compound & space group & system & functional & remark & result \\
\hline
orthorhombic Cs₂SnBi₂ & Ibam, no. 72 & - & ML-r2SCAN+rVV10 & - & mean electron effective mass 0.86 m_e \\
orthorhombic YMg₄Ir (001) & Pmma, no. 51 & - & ML-r2SCAN & - & surface energy 0.86 J/m2 \\
cubic molybdenum dinitride (MoN₂) & Fd3̄m, no. 227 & - & ML-r2SCAN+rVV10 & - & bulk modulus 115 GPa \\
rhombohedral HfTi₂Cu₂O₈ & R3, no. 146 & - & ML-r2SCAN & - & mean electron effective mass 8.3 m_e \\
BaSnO₃/AgNbO₃, strained to GdScO₃ (001) & - & - & an ML model of a dielectric-dependent hybrid with spin–orbit coupling & this method failed a lab check & electron barrier from the first layer into the second -0.15 eV \\
amorphous Al48Sr31Hf21 oxide & - & - & ML-r2SCAN with HSE06's shift & a learned potential made the glass; this method failed a lab check & predicted Tauc gap 5.57 eV \\
cubic magnesium fluoride (MgF₂) & Im3̄m, no. 229 & - & ML-r2SCAN+rVV10 & - & formation energy -3.71 eV/atom \\
a-Y₀.₆La₀.₄O₁.₅/Si gate stack & - & - & ML-r2SCAN with hybrid band edges & a learned potential made the glass; this method failed a lab check & electron barrier 1.72 eV \\
tetragonal SrPtGa₃ & I4mm, no. 107 & - & ML-r2SCAN+rVV10 & - & shear modulus 34.5 GPa \\
orthorhombic ZnRaO₂ & Pna2₁, no. 33 & - & ML-r2SCAN+U & - & bulk modulus 78 GPa \\
hexagonal Mn₄AuGaZr₂ & P6̄m2, no. 187 & - & ML-r2SCAN & - & plasma frequency 1.96 eV \\
rhombohedral Cu₃AsS₃ & R3c, no. 161 & - & ML-HSE06 & - & electronic permittivity 7.79 \\
amorphous Hf40Co29La20Ti11 oxide & - & - & ML-r2SCAN+rVV10 & a learned potential made the glass & Young's modulus 113 GPa \\
NaSbO₃/K₀.₅Ag₀.₅NbO₃, strained to YScO₃ (001) & - & - & an ML model of a dielectric-dependent hybrid with spin–orbit coupling & this method failed a lab check & electron barrier from the first layer into the second 0.61 eV \\
orthorhombic Sr₂LaAl₂BO₈ & P2₁2₁2₁, no. 19 & - & ML-r2SCAN & - & hole mass 7.6 m_e \\
a-ZrO₂–Ru₃Os interface & - & - & ML-r2SCAN & a learned potential made the glass & unrelaxed work of separation 2.15 J/m² \\
monoclinic BaV₂F₁₂ & C2, no. 5 & - & ML-r2SCAN+rVV10 & - & mean electron effective mass 25.9 m_e \\
Re(0001) on LaInO3(001) (orthorhombic perovskite structure) & - & - & ML-r2SCAN+rVV10 with HSE06 band edges & - & electron barrier 1.23 eV \\
cubic Ni₃Pt & Pm3̄m, no. 221 & migration of the Pt vacancy, path: the easiest & ML-r2SCAN on a learned potential's paths & - & migration barrier 1.69 eV \\
tetragonal Cu₃Cd & I4/mmm, no. 139 & - & ML-r2SCAN & - & bulk modulus 126 GPa \\
Zn₁₃.₅Al₁₀.₂Si₉.₄B₇.₈O₅₉.₂ glass & - & - & ML-r2SCAN+rVV10 & a learned potential made the glass & density 3.33 g/cm³ \\
β-Al0.5Ga1.5O3/β-Al1.5In0.5O3 on β-Al0.75Ga1.25O3(010) & - & - & an ML model of a dielectric-dependent hybrid with spin–orbit coupling & this method failed a lab check & hole barrier from the first layer into the second 0.30 eV \\
orthorhombic Ba₂CdS₃ & Pnma, no. 62 & - & ML-r2SCAN+rVV10 & without LO-TO splitting & highest zone-center phonon frequency 292 cm-1 \\
tetragonal Ni₁₄ZnSi & I4/mmm, no. 139 & - & ML-r2SCAN & - & plasma frequency 4.53 eV \\